orthorhombic Ba1 Cu2 Ge1 Te4 (space group Ama2, orthorhombic) | ML-r2SCAN meta-GGA | mean lattice thermal conductivity with one isotope of each element at 300 K by the Boltzmann equation in r2SCAN 1.24 W/(m K)
Ge3N4 (space group P63/m) | ML-r2SCAN meta-GGA | static permittivity 9.8
monoclinic F17 K3 Pb5 Th1 (space group Pm, monoclinic) | ML-r2SCAN meta-GGA | static permittivity 20.8
junction between In0.875Ga0.125As and AlAs, strained to InP (001) | ML-HSE06 with spin–orbit coupling (remark: this method failed a lab check) | hole barrier from the first layer into the second 0.50 eV
monoclinic Ba1 O6 V2 (space group C2, monoclinic) | ML-r2SCAN meta-GGA | predicted band gap 3.11 eV
tetragonal Ba1 In1 Mo1 O5 (space group I41/amd, tetragonal) | ML-r2SCAN meta-GGA | energy of formation -2.26 eV/atom
rhombohedral Ni3C(10-14) on a rhombohedral Sb(0001) substrate | ML-r2SCAN+rVV10 (remark: this method failed a lab check) | work of separation 2.53 J/m²
amorphous S81La19 oxynitride with 40% N | ML-r2SCAN meta-GGA (remark: a learned potential made the glass) | predicted gap with tail states 2.89 eV
rhombohedral In10 S3 (0001) (space group R-3m, rhombohedral) | ML-r2SCAN+rVV10 | work function 4.00 eV
crystalline V3WN4–ZrO2 interface, with 4.5 interfacial O atoms per nm² | ML-r2SCAN meta-GGA (remark: a learned potential made the glass) | unrelaxed work of separation 3.86 J/m²
orthorhombic Ir2Si(010) on a cubic YB6(110) substrate | ML-r2SCAN+rVV10 (remark: this method failed a lab check) | work of separation 3.71 J/m²
KBa2AcF8 (space group I-4m2) | ML-r2SCAN meta-GGA | mean electron mass 0.55 m_e
non-crystalline Ge21.6Ba17.6O60.8 | ML-r2SCAN with HSE06's shift (remark: a learned potential made the glass; this method failed a lab check) | predicted Tauc gap 4.60 eV
monoclinic Ag1 Mg1 Se3 Y1 (010) (space group Cm, monoclinic) | ML-r2SCAN meta-GGA | ionization energy 5.60 eV
ScAg (space group Pm-3m) | ML-r2SCAN meta-GGA | plasma frequency 5.44 eV
crystalline CdTi–HfSiO4 interface | ML-r2SCAN meta-GGA (remark: a learned potential made the glass; this method failed a lab check) | effective work function 3.93 eV
non-crystalline Si3Se7 | ML-r2SCAN+rVV10 (remark: a learned potential made the glass) | density 3.32 g/cm³
tetragonal C1 Co1 Rh2 Y1 (space group P4/mmm, tetragonal) | ML-r2SCAN meta-GGA | bulk modulus 195 GPa
monoclinic K1 O10 Tl7 U2 (010) (space group Pm, monoclinic), from the bulk band edges | ML-HSE06 hybrid DFT | ionization energy 5.09 eV
orthorhombic Al1 Au1 Hf1 Nb1 V1 (space group Cmmm, orthorhombic) | ML-r2SCAN meta-GGA | energy of formation -0.34 eV/atom
tetragonal Cr1 N1 Si1 Th1 (space group P4/nmm, tetragonal) | ML-r2SCAN meta-GGA | phonon-limited resistivity at 300 K 63 μΩ cm
tetragonal Ba1 Be1 Te4 (space group P4/nbm, tetragonal) | ML-r2SCAN and r2SCAN+rVV10 | static permittivity 12.9
monoclinic C10H2N4S8Pb3 (space group Cm, monoclinic) | ML-r2SCAN+rVV10 | mean electron mass 2.50 m_e
monoclinic Cd5 In5 Mg2 (010) (space group C2/m, monoclinic) | ML-RPBE | adsorption energy of H by RPBE 0.42 eV
junction between In0.125Ga0.875As0.5625P0.4375 and GaAs, strained to In0.3125Al0.25Ga0.4375As (110) | ML-HSE06 with spin–orbit coupling (remark: this method failed a lab check) | electron barrier from the first layer into the second -0.07 eV
Ruddlesden-Popper Ba2ZrS4(001) on a tetragonal ZnP2(001) substrate | ML-r2SCAN+rVV10 (remark: this method failed a lab check) | work of separation 0.58 J/m²
rhombohedral Ca8 Sb6 Sr1 (space group R-3, rhombohedral) | ML-HSE06 hybrid DFT | predicted band gap 1.58 eV
monoclinic N24 P7 Re1 Zn16 (space group Pm, monoclinic) | ML-r2SCAN meta-GGA | static permittivity 11.6
cubic V3Sn(100) on a tetragonal HfO2(101) substrate | ML-r2SCAN+rVV10 (remark: this method failed a lab check) | work of separation 2.01 J/m²
Li4HgAs2 (space group R-3m), Li on As's site, in the growth that favours it most | ML-r2SCAN+rVV10 with HSE06 band edges (remark: further charges may be stable) | formation energy with Fermi level in mid gap 1.72 eV
tetragonal K6 S5 Te8 Zn3 (space group I-42d, tetragonal) | ML-r2SCAN+rVV10 | energy of formation -0.81 eV/atom
junction between β-Al1.25Ga0.75O3 and β-In0.25Ga1.75O3, strained to β-Al1.5Ga0.5O3 (010) | an ML model of a dielectric-dependent hybrid with spin–orbit coupling (remark: this method failed a lab check) | electron barrier from the first layer into the second -1.71 eV